Formula & Space group & Case & Method & Remark & Result \\
\hline
NaMnP & Pnn2 & sodium antisite on the manganese site (NaMn) & ML-r2SCAN with HSE06 band edges & further charges may be stable & (0/-) level relative to the valence band maximum 0.23 eV \\
Zr3ZnO & Cmcm & (010) surface & ML-r²SCAN & - & r2SCAN E$_{ad}$(COOH) -3.05 eV \\